{"formula": "YAgSe2", "sg": "Cc, no. 9", "xc": "ML-DFT-HSE06", "estimated Eg [eV]": 1.84}
{"formula": "SrBaCuS3", "sg": "P3, no. 143", "xc": "ML-DFT-HSE06", "estimated Eg [eV]": 0.03}
{"formula": "NiOOs", "sg": "P4/nmm, no. 129", "xc": "ML-DFT-HSE06", "estimated Eg [eV]": 0.00}
{"formula": "RbBe2Po2F13", "sg": "C2/c", "xc": "ML-DFT-HSE06", "estimated Eg [eV]": 6.72}
{"formula": "CuZnFe4S8", "sg": "R3m", "xc": "ML-DFT-HSE06", "estimated Eg [eV]": 0.00}
{"formula": "Ga4SnAs2Se", "sg": "C2, no. 5", "xc": "ML-G0W0 with spin-orbit coupling", "estimated Eg [eV]": 0.83}
{"formula": "Ni7GeSb2P2", "sg": "I4/mmm, no. 139", "xc": "ML-DFT-HSE06", "estimated Eg [eV]": 0.00}
{"formula": "Y2Cr7N9", "sg": "R-3, no. 148", "xc": "ML-DFT-HSE06", "estimated Eg [eV]": 2.07}
{"formula": "Sr2Fe2NbN5", "sg": "P2_1, no. 4", "xc": "ML-DFT-HSE06", "estimated Eg [eV]": 2.33}
{"formula": "Ba3PdSn3Ge2", "sg": "P-62m", "xc": "ML-DFT-HSE06", "estimated Eg [eV]": 0.00}
{"formula": "PbAlTeO6", "sg": "P-31c", "xc": "ML-DFT-HSE06", "estimated Eg [eV]": 0.00}
{"formula": "ScAlGe2O7", "sg": "Cmm2, no. 35", "xc": "ML-DFT-HSE06", "estimated Eg [eV]": 4.96}
{"formula": "CoNi15As3Ru2", "sg": "P4/mmm, no. 123", "xc": "ML-DFT-HSE06", "estimated Eg [eV]": 0.00}
{"formula": "K8Ca2W4ReO20(AsO4)", "sg": "P1, no. 1", "xc": "ML-GW (G0W0@r2SCAN)", "estimated Eg [eV]": 5.95}
{"formula": "TlMgGaF6", "sg": "Imma", "xc": "ML-DFT-HSE06", "estimated Eg [eV]": 6.66}
{"formula": "RbIn(SO4)2", "sg": "C2/m, no. 12", "xc": "ML-DD-RSH-CAM with spin-orbit coupling", "estimated Eg [eV]": 9.11}
{"formula": "Sr2Si", "sg": "Pnma, no. 62", "xc": "ML-GW (G0W0@HSE06)", "estimated Eg [eV]": 0.97}
{"formula": "RbCeTl3Br2Cl8", "sg": "C2/c", "xc": "ML-DFT-HSE06", "estimated Eg [eV]": 1.57}
{"formula": "Au11IrO48", "sg": "C2, no. 5", "xc": "ML-DFT-HSE06", "estimated Eg [eV]": 1.76}
{"formula": "Rb2CaCe2Se6", "sg": "C2/m, no. 12", "xc": "ML-DFT-HSE06", "estimated Eg [eV]": 2.06}
{"formula": "Ta2Cr3Ni6Pt12Se4", "sg": "P2221", "xc": "ML-DFT-HSE06", "estimated Eg [eV]": 0.00}
{"formula": "Be10Cu3B5Rh8Au2S12", "sg": "P2", "xc": "ML-DFT-HSE06", "estimated Eg [eV]": 0.22}
{"formula": "Cs2Rb2CdP2", "sg": "R-3m, no. 166", "xc": "ML-DFT-HSE06", "estimated Eg [eV]": 1.26}
{"formula": "USCl", "sg": "R-3m, no. 166", "xc": "ML-DFT-HSE06", "estimated Eg [eV]": 0.93}